Machine-learning estimates, not calculations

- 3C-SiC, complex of the Na_i defect and the Si vacancy at nearest-neighbour separation: estimated HSE06 reaction energy gain for v_Si(-1) + Na_i(+1) → v_Si–Na_i(0) 1.87 eV